Surrogate-model predictions

With ML-r2SCAN+rVV10, we obtain for cubic AlSb(110) grown on cubic Cu₂O(110) a work of separation of 1.8 J/m². With ML-r2SCAN+rVV10, we obtain for orthorhombic GaO₂H(100) grown on orthorhombic Sr₃GeO(100) a work of separation of 0.9 J/m². Calculations on orthorhombic NiGe(101) grown on hexagonal Ho(101̄0) with ML-r2SCAN+rVV10 yield a work of separation of 3.3 J/m². With ML-r2SCAN+rVV10, we obtain for rhombohedral YOF(0001) grown on tetragonal BiOCl(001) a work of separation of 0.2 J/m². Calculations on hexagonal Hf₃Al₃C₅(0001) grown on tetragonal AlInP₂(100) [zincblende (110)] with ML-r2SCAN+rVV10 (remark: this method failed a lab check: work of separation) yield a work of separation of 2.2 J/m². With ML-r2SCAN+rVV10, we obtain for the interface between Pd(001) and Ti₂N(110) (remark: this method has passed no lab check, and failed one on pairs that react) a work of separation of 4.5 J/m². With ML-r2SCAN+rVV10, we obtain for cubic PtAl(100) grown on cubic Na(110) a work of separation of 1.5 J/m². Calculations on P4/mmm Sr2Nb5O9(001) on P63/mmc Ho(10-11) with ML-r2SCAN+rVV10 yield a work of separation of 2.4 J/m². With ML-r2SCAN+rVV10, we obtain for orthorhombic PbCl₂(001) grown on orthorhombic Mg₂SiO₄(100) a work of separation of 0.6 J/m². Calculations on tetragonal ZnSiAs₂(100) grown on hexagonal CuAlO₂(101̄0) with ML-r2SCAN+rVV10 yield a work of separation of 0.8 J/m². Calculations on cubic TiC(100) grown on cubic ZrMo₂(110) with ML-r2SCAN+rVV10 yield a work of separation of 3.6 J/m². With ML-r2SCAN+rVV10, we obtain for monoclinic HfZrO₄(001) [ferroelectric hafnia (100)] grown on tetragonal HfO₂(001) a work of separation of 3.7 J/m². With ML-r2SCAN+rVV10, we obtain for hexagonal Hf₂S(101̄2) grown on orthorhombic Ni₂Si(100) a work of separation of 4.1 J/m². With ML-r2SCAN+rVV10, we obtain for cubic Pd(100) grown on tetragonal HfH₂(101) a work of separation of 4 J/m². With ML-r2SCAN+rVV10, we obtain for Re(0001) on NiSi(011) (MnP structure) (remark: this method has passed no lab check, and failed one on pairs that react) a work of separation of 4.1 J/m². Calculations on cubic TaN(100) grown on orthorhombic CaPtO₃(010) with ML-r2SCAN+rVV10 (remark: this method failed a lab check: work of separation) yield a work of separation of 2.1 J/m². Calculations on tetragonal MoO₂(001) grown on cubic Sc₃InN(100) with ML-r2SCAN+rVV10 yield a work of separation of 3.1 J/m². With ML-r2SCAN+rVV10, we obtain for orthorhombic Sr₂GeSe₄(010) grown on orthorhombic Sr₂SnS₄(010) a work of separation of 1.1 J/m². Calculations on hexagonal RhTe(101̄0) grown on orthorhombic LaFeO₃(100) with ML-r2SCAN+rVV10 (remark: this method failed a lab check: work of separation) yield a work of separation of 0.5 J/m². With ML-r2SCAN+rVV10, we obtain for orthorhombic BiNbO₄(010) grown on orthorhombic OsP₂(010) a work of separation of 0.9 J/m². With ML-r2SCAN+rVV10, we obtain for P-3m1 Sc2C(10-10) on Cmcm BaPdS2(010) (remark: this method failed a lab check: work of separation) a work of separation of 2 J/m². Calculations on cubic InTe(110) grown on orthorhombic Rh₂O₃(100) with ML-r2SCAN+rVV10 (remark: this method failed a lab check: work of separation) yield a work of separation of 1.5 J/m². With ML-r2SCAN+rVV10, we obtain for hexagonal TaGe₂(101̄1) grown on monoclinic Nb₆C₅(021) a work of separation of 3 J/m². Calculations on the interface between W(110) and TeO₂(101) with ML-r2SCAN+rVV10 (remark: this method failed a lab check: a work of adhesion's change between two substrates) yield a work of separation of 2.9 J/m². With ML-r2SCAN+rVV10, we obtain for cubic NiAl(110) grown on cubic ZnGa₂O₄(110) (remark: this method failed a lab check: work of separation) a work of separation of 1.7 J/m². Calculations on cubic PbTiO₃(110) grown on cubic AgBr(100) with ML-r2SCAN+rVV10 yield a work of separation of 0.5 J/m². With ML-r2SCAN+rVV10, we obtain for hexagonal Ti₂GaN(0001) grown on cubic TiW(110) [bcc (110)] a work of separation of 4.8 J/m². Calculations on tetragonal Pd₄Se(100) grown on tetragonal Cu₂WS₄(001) with ML-r2SCAN+rVV10 (remark: this method failed a lab check: work of separation) yield a work of separation of 1.4 J/m². With ML-r2SCAN+rVV10, we obtain for cubic NbIr₃(110) grown on cubic LiGa(111) a work of separation of 3.8 J/m². With ML-r2SCAN+rVV10, we obtain for tetragonal TaRu(111) grown on TiSi₂(001) [Fddd] a work of separation of 4.3 J/m². With ML-r2SCAN+rVV10, we obtain for P-3m1 CaO2H2(0001) on Pmc21 ScAlN2(010) [wurtzite (10-10)] a work of separation of 1.7 J/m². Calculations on cubic SrMg(100) grown on cubic PdCu₃(100) with ML-r2SCAN+rVV10 yield a work of separation of 2.5 J/m².